Values estimated by a neural network for real and hypothetical materials (not simulated directly)

| formula | theory | remark | electron barrier from the first layer into the second [eV] |
|---|---|---|---|
| β-Ga<sub>2</sub>O<sub>3</sub>/β-Al<sub>1.25</sub>Ga<sub>0.75</sub>O<sub>3</sub> heterostructure, (−201) orientation, at the in-plane lattice constant of β-Al<sub>0.75</sub>Ga<sub>1.25</sub>O<sub>3</sub> | an ML model of a dielectric-dependent hybrid + SOC | this method failed a lab check | 1.1 |
| PbTiO3/SrZrO3 on Ba0.5Sr0.5TiO3(001) | an ML model of a dielectric-dependent hybrid + SOC | this method failed a lab check | 2.0 |
| Ba<sub>0.5</sub>Sr<sub>0.5</sub>Zr<sub>0.25</sub>Ge<sub>0.75</sub>O<sub>3</sub>/NaTa<sub>0.5</sub>Nb<sub>0.5</sub>O<sub>3</sub> heterostructure, (001) orientation, at the in-plane lattice constant of KTaO<sub>3</sub> | an ML model of a dielectric-dependent hybrid + SOC | this method failed a lab check | -0.6 |
| Sr0.5Ca0.5HfO3/Ba0.5Pb0.5Sn0.5Ti0.5O3 on PbHf0.75Sn0.25O3(001) | an ML model of a dielectric-dependent hybrid + SOC | this method failed a lab check | -1.7 |